Machine-learning estimates, not calculations

compound  case  method  energy lowering upon pairing, F_O(+1) + Sn_Al(+1) → F_O–Sn_Al(+2) [eV]
θ-Al2O3  F-on-O substitution as a nearest neighbour of a single Sn atom replacing Al  surrogate HSE06  -0.76